Predictions of a model fitted to DFT for materials that may not exist:

ML-r²SCAN with spin–orbit coupling predicts that MgGe7 (space group Imma, orthorhombic) has a r2SCAN+SOC band gap of 0.1 eV.